Calculated results with some random noise added

Compound, Space group, Case, Functional, Transition level above valence band (+1/0) [eV]
HfO2, Pca21, Si on Hf's site next to Ti on Hf's site, approximate HSE, 0.7